At the ML-HSE06+SOC level, the In₀.₆₂₅Al₀.₃₇₅As₀.₆₈₇₅P₀.₃₁₂₅/Al₀.₃₇₅In₀.₆₂₅As interface on GaAs₀.₃₇₅Sb₀.₆₂₅(001) (remark: this method failed a lab check) shows a hole barrier from the first layer into the second layer of -0.08 eV. According to ML-r2SCAN+rVV10, SiAlBZrON glass (22.8 at.% Si, 10 at.% Al, 5 at.% B, 3.7 at.% Zr, 24.6 at.% O and 33.9 at.% N) (remark: a learned potential made the glass) has a ΔEf of -1.88 eV per atom. At the ML-DFT (r2SCAN) level, amorphous Ti60Sc23Ta17 oxide (remark: a learned potential made the glass) shows a formation energy E_f of -2.90 eV per atom. At the ML-DFT (r2SCAN) level, Mg2Rh3As3 (Immm) shows a formation energy of -0.53 eV per atom. According to ML-DFT (r2SCAN), Fe2IrGa3 (P4/mmm) has a formation energy of -0.14 eV per atom. At the ML-r2SCAN+U level, Zn2MnWO6 (P21/c) shows a predicted VBM–CBM gap of 1.94 eV. At the ML-r2SCAN+rVV10 with HSE06 band edges level, RuAl(110) on ZnGa2O4(001) (spinel structure) shows an n-type Schottky barrier height of 0.77 eV. According to ML-r2SCAN+rVV10, sodium hafnium barium oxide glass (Na₀.₄₄Hf₀.₄₂Ba₀.₁₄O₁.₂) (remark: a learned potential made the glass) has a tensile modulus of 68 GPa.